formula  space group  functional  remark  result
Mg19N10P2Se(210) surface  P2221, #17  ML-r2SCAN  -  ionization potential (IP) 3.75 eV
IrRuV2  Immm, #71  ML-r2SCAN  -  estimated E_g 0.00 eV
Pm-3m ScPd3(100)/Pnma Sb2S3(101) interface  -  ML-r2SCAN+rVV10 with HSE06 band edges  this method failed a lab check  φ_Bn 0.81 eV
melt-quenched amorphous MgO-TiO2 (48 mol% TiO2, balance MgO)  -  ML-r2SCAN  a learned potential made the glass  static dielectric constant 19.2